Predictions of a model fitted to DFT for real and hypothetical materials (not simulated directly)

CuBe2BSe4 (I-42m) by ML-HSE06 with spin-orbit coupling where it matters -> mean electron effective mass 0.42 electron masses